Task: estimate the ML-r²SCAN+rVV10 result for FrCs7P16H8O48 in P-1.
Answer: estimated bandgap energy 5.86 eV

Q: What does ML-r²SCAN with HSE06 band edges give for a HfC/ZnO(0001) Schottky junction (remark: this method failed a lab check)?
A: The barrier height Φ_Bn is -0.44 eV.

Task: estimate the ML-r²SCAN+rVV10 result for the (S_Zn + Zn_S) defect complex in ordered ZnS₀.₅Se₀.₅ in #122 (charge: 0).
Answer: defect formation energy E_form of a closely spaced antisite pair 6.74 eV

Q: What does ML-r2SCAN give for a TcSi gate electrode on a-ZrO₂ (remark: a learned potential made the glass; this method failed a lab check)?
A: The effective gate work function φ_m,eff is 4.13 eV.

Q: What does an ML model of a learned potential give for amorphous Ge35Te8Se57?
A: The density ρ is 4.33 g/cm³.

Q: What does ML-r²SCAN+rVV10 give for amorphous Al32Sn31In28Ti9 oxide (remark: a learned potential made the glass)?
A: The E_form is -2.34 eV atom⁻¹.

Task: estimate the ML-r²SCAN+rVV10 with HSE06 band edges result for an Au(100)/CaO(100) Schottky contact (remark: this method failed a lab check).
Answer: barrier height Φ_Bn 3.36 eV

Task: estimate the ML-r2SCAN result for lanthanum gallium telluride (LaGaTe₃) in #11.
Answer: shear modulus G 15.6 GPa